Estimates, from a fitted model

For each compound: ML-estimated band-gap energy [eV]; ML-estimated volume per atom [Å³/atom]; ML-estimated static dielectric constant ε_s
Tl4PbS3 | 0.85 27.5 50
Ba3HoNb3O12 (R-3, No. 148) | 4.05 14.34 36.9
K2SrSnTe4 (I222) | 1.57 36.4 10.7
La2MnTiO6 | 1.80 12.71 33.5
LiGa0.73In0.27Te2 | 1.84 29.8 9.5
RbBi2AgSe4 | 0.61 28.9 53
RbErZnSe3 (Cmcm, No. 63) | 2.55 28.0 11.0
ZnP | 1.25 17.48 18.0
Ag2Se0.98S0.02 | 0.32 20.2 19.7
Mo0.23W0.77S2 | 2.07 17.73 11.4
As3O4Cl | 3.99 17.54 8.5
Ho2FeAsO6 | 1.91 12.03 14.1
CuAl0.73In0.27S2 | 2.65 19.25 8.3
NaPSe2 (R-3m, No. 166) | 2.01 24.7 14.1
RbTm0.06Er0.94O2 | 5.42 16.79 13.2
Cs1.5K0.5NbCuSe4 | 2.11 32.4 7.8